Output of a DFT surrogate for known or invented materials (not simulated directly)

Lu2SnO (Cmcm), (150) surface by ML-DFT-r2SCAN -> surface energy 0.9 J/m2
CaMg2BiP (11-20) (P3m1, No. 156) by ML-DFT-r2SCAN -> surface energy 0.7 J/m2
Hf7Mn3Ga8Pd4Ru14 (112) (I4/mmm, No. 139) by ML-DFT-r2SCAN -> surface energy 2.3 J/m2
NaSn4As3 (10-11) (R-3m, No. 166) by ML-DFT-r2SCAN -> surface energy 0.4 J/m2
Ba6Cu2Sn7 (C2/m), (100) surface by ML-DFT-r2SCAN -> surface energy 0.5 J/m2
La14N9S5 (0001) (R-3m, No. 166) by ML-DFT-r2SCAN -> surface energy 1.0 J/m2
CdCr2OS3 (110) (Imm2, No. 44) by ML-DFT-r2SCAN -> surface energy 0.8 J/m2
MgSb2Te4 (111) (Fd-3m, No. 227) by ML-DFT-r2SCAN -> surface energy 0.2 J/m2